Machine-learning estimates.

compound, symmetry, functional, adsorption energy of C by RPBE [eV]
(0001) InAs2Se4 surface, R-3m, ML-RPBE, 4.6